# Approximate values from a learned model for materials that may not exist

titanium aluminide (101)/beryllium oxide (11$\bar{2}$0) (wurtzite structure) interface; ML-r2SCAN+rVV10 with HSE06 band edges; electron barrier: 4.7 eV
Al$_{5}$Si$_{4}$C$_{6}$N$_{7}$ (space group P3m1, No. 156); ML-r2SCAN+rVV10; hole mass: 1.0 m_e
HoNiGa$_{4}$ (space group Cmcm, No. 63); ML-r2SCAN meta-GGA; shear modulus: 52 GPa
(10$\bar{1}$1) La$_{6}$MnGe$_{2}$S$_{14}$ surface (space group P3, No. 143); ML-r2SCAN+rVV10; ionization potential: 5.1 eV
BaSr$_{2}$As$_{2}$S$_{6}$ (space group I2$_{1}$2$_{1}$2$_{1}$, No. 24); ML-r2SCAN meta-GGA; electronic permittivity by r2SCAN: 5.2
Sr$_{2}$ScAsO$_{6}$ (space group R$\bar{3}$, No. 148); ML-HSE06 hybrid DFT; estimated band gap: 5.6 eV
amorphous Ge90Sc10 oxynitride with 9% N; ML-r2SCAN meta-GGA (remark: a learned potential made the glass); formation energy: -2.1 eV/atom
melt-quenched amorphous Si$_{54}$B$_{46}$ (mass density 3.317 g cm⁻³); ML-r2SCAN meta-GGA (remark: a learned potential made the glass); static dielectric constant: 21
Ir (space group Fm-3m), dilute Ni solute; ML-r2SCAN meta-GGA; heat of solution from its element: 0.2 eV
W$_{9}$Tc$_{11}$La$_{3}$Si$_{37}$ (space group P4, No. 75); ML-r2SCAN meta-GGA; shear modulus: 152 GPa
melt-quenched amorphous 28.9Al$_{2}$O$_{3}$-27.3Sc$_{2}$O$_{3}$-43.8ZrO$_{2}$ (mol%); ML-r2SCAN+rVV10 (remark: a learned potential made the glass); Young's modulus: 141 GPa
ScAg$_{4}$ contact on germanium(111); ML-r2SCAN with HSE06 band edges (remark: this method failed a lab check); electron barrier: 0.4 eV